Machine-learning estimates, not calculations

At the ML-r²SCAN+rVV10 level, a CoSi$_{2}$ (111) (Fm-3m)/Cs$_{2}$TeBr$_{6}$ (111) (Fm-3m) junction (remark: this method failed a lab check: work of separation) shows a work of separation of 0.36 J/m².